(010) KTa(AsO$_4$)$_2$ surface in C2/m, no. 12 / ML-DFT (r2SCAN) / ionization energy: 7.4 eV
(0001) Li$_2$CrO$_4$ surface in R$\bar{3}$, no. 148 / ML-DFT (r2SCAN) / ionization energy: 7.1 eV
(20$\bar{1}$) Bi$_2$S$_3$ surface in C2/m, no. 12 / ML-r2SCAN+rVV10 / ionization energy: 6.1 eV
TlAuCl2 in P213, (100) surface / ML-DFT (r2SCAN) / ionization energy: 6.3 eV
(001) Rb$_2$MgGePb$_3$S$_{10}$ surface in C2/c, no. 15 / ML-r2SCAN+rVV10 / ionization energy: 4.5 eV
(0001) P$_3$N$_5$ surface in P$\bar{3}$, no. 147 / ML-DFT (r2SCAN) / ionization energy: 7.0 eV
GdSn2ON3 in Cmcm, (101) surface / ML-DFT (r2SCAN) / ionization energy: 4.8 eV
(001) NaAl(TeO$_4$)$_2$ surface in C2/m, no. 12 / ML-DFT (r2SCAN) / ionization energy: 6.2 eV
NaNb2Ru2I10Cl6 in P-31m, (0001) surface / ML-r2SCAN+rVV10 / ionization energy: 5.9 eV
(112) ZrO$_2$ surface in P4$_2$/nmc, no. 137 / ML-DFT (r2SCAN) / ionization energy: 7.0 eV
RaAg2SnS4 in P3121, (10-11) surface / ML-DFT (r2SCAN) / ionization energy: 4.6 eV
(0001) CaBi$_2$O(BO$_3$)$_2$ surface in P6$_3$/m, no. 176 / ML-r2SCAN+rVV10 / ionization energy: 5.0 eV